compound, method, remark, "conduction band offset (CBO, barrier for electrons) [eV]"
a-Y0.9Sr0.1O1.45/4H-SiC interface, ML-r2SCAN with hybrid band edges, a learned potential made the glass; this method failed a lab check, -0.22
a-Nb0.9La0.1O2.4/4H-SiC interface, ML-r2SCAN with hybrid band edges, a learned potential made the glass; this method failed a lab check, -0.16
a-Ta0.9Zr0.1O2.45/1L MoS2 interface, ML-r2SCAN with hybrid band edges, a learned potential made the glass; this method failed a lab check, 1.15
amorphous Po0.7Al0.3O1.85 on 3C-SiC, ML-r2SCAN with hybrid band edges, a learned potential made the glass; this method failed a lab check, 0.66
a-Sn0.7La0.3O1.85/Ge interface, ML-r2SCAN with hybrid band edges, a learned potential made the glass; this method failed a lab check, 0.24
a-Ti0.8P0.2O2.1/4H-SiC interface, ML-r2SCAN with hybrid band edges, a learned potential made the glass; this method failed a lab check, 0.11
a-La0.8Al0.2O1.5/1L MoS2 interface, ML-r2SCAN with hybrid band edges, a learned potential made the glass; this method failed a lab check, 3.73
a-Ca0.6Ti0.4O1.4/GaN interface, ML-r2SCAN with hybrid band edges, a learned potential made the glass; this method failed a lab check, 1.55